Rough figures, taken from calculations and perturbed at random

- GaN, Fe_{Ga}-Li_{i} associate: approximate HSE06 (+/0) donor level below the conduction band 1.53 eV
- alpha-CaF2, Na_{Ca}-Y_{Ca} associate: approximate HSE06 binding energy of the complex for (Na_{Ca}–Y_{Ca}) (q = +1) formed from Na_{Ca} (q = 0) + Y_{Ca} (q = +1) (> 0 is attractive) 0.14 eV